LaIr2 on diamond(111) was studied in ML-r2SCAN with HSE06 band edges (remark: this method failed a lab check), where its electron barrier equals 4.04 eV.
R-3c LaAlO3(0001) on Pnma GdGaO3(110) was studied in ML-r2SCAN+rVV10 with HSE06 band edges (remark: 4f levels left out), where its valence offset (film less substrate) equals 0.05 eV.
Within ML-r2SCAN+rVV10, AgIn3S5 (P1) (remark: without LO-TO splitting) is found to have a highest zone-center phonon frequency of 354 cm⁻¹.
Ho₂InSi (Amm2) was studied in ML-DFT-r2SCAN, where its formation energy equals -0.72 eV per atom.
Within ML-r2SCAN with HSE06 band edges, nitrogen incorporated on the oxygen sublattice in KBa₃Nb₁₃O₄₁ (C2/m) (in the growth that favours it most) (remark: further charges may be stable) is found to have a formation energy with Fermi level in mid gap of 3.24 eV.
Niobium incorporated on the tungsten sublattice in ordered W₀.₅Mo₀.₅S₂ (P6̄m2) was studied in ML-r2SCAN+rVV10 with HSE06 band edges (remark: further charges may be stable), where its transition level above valence band (0/-1) equals 0.08 eV.
Sr₂Ta₂O₇(010) deposited on Cu₃TaS₄(110) was studied in ML-r2SCAN+rVV10 with HSE06 band edges, where its valence offset (film less substrate) equals -2.56 eV.
AgZnBSe₃(110) (Cc) was studied in ML-r2SCAN+rVV10, where its ionization potential equals 5.69 eV.
V(110) on Li2O(111) (antifluorite structure) was studied in ML-r2SCAN+rVV10 (remark: this method failed a lab check), where its work of separation equals 0.81 J/m².
Within ML-r2SCAN+rVV10 with HSE06 band edges, NaCl(100) deposited on InNbO₄(010) is found to have a valence offset (film less substrate) of -0.51 eV.
Within ML-DFT-r2SCAN, a pair of Co_Ge and Ge_Co antisite defects in SmCoGe (Pnma) (charge: 0) is found to have an energy to exchange two nearby atoms of 1.85 eV.
CaAu5 on AlP(110) was studied in ML-DFT-r2SCAN, where its interface energy equals 0.41 J/m².
Within ML-r2SCAN+rVV10, CsAcS₂ (R3̄m) is found to have a bulk modulus of 38.5 GPa.
Within ML-DFT-r2SCAN, NpY₂S₄ (Fd3̄m) (remark: without LO-TO splitting) is found to have a highest zone-center phonon frequency of 315 cm⁻¹.
YPd₃(110) deposited on BaSb₂O₆(101̄2) was studied in ML-r2SCAN+rVV10 with HSE06 band edges (remark: this method failed a lab check), where its electron barrier equals 0.54 eV.
1L-MoS₂ covered by amorphous Ta₀.₉Pr₀.₁O₂.₄ was studied in ML-r2SCAN with hybrid band edges (remark: a learned potential made the glass; this method failed a lab check; 4f levels left out), where its electron barrier equals 1.31 eV.
amorphous Se63La37 oxide was studied in an ML model of a learned potential, where its density equals 4.50 g/cm³.
SrZn (P4/nmm) was studied in ML-DFT-r2SCAN, where its resistivity at 300 K equals 25.7 μΩ cm.
YSc₂N₃ (Immm) was studied in ML-DFT-r2SCAN, where its formation energy equals -2.03 eV per atom.
Cr₂Mo₂Fe₅ (C2/m) was studied in ML-r2SCAN+rVV10, where its formation energy equals 0.18 eV per atom.
Within ML-r2SCAN+rVV10, a film of SrPd₅(101̄0) on InSb(110) (remark: this method failed a lab check) is found to have a work of separation of 2.44 J/m².
The (0001) surface of Ni4CoSe8 (P-3m1) was studied in an ML model of the study of adsorption in HSE06 (starting from r2SCAN's structures), where its adsorption energy of Cl by HSE06 equals 0.26 eV.
Within ML-DFT-r2SCAN, amorphous Si₅₇Te₂₇Mo₁₆ (remark: a learned potential made the glass) is found to have a static dielectric constant of 15.2.
Within ML-DFT-r2SCAN, amorphous In₂O₃-Al₂O₃-Sc₂O₃ (molar ratio 44:43:13) (remark: a learned potential made the glass) is found to have a formation energy of -2.65 eV/atom.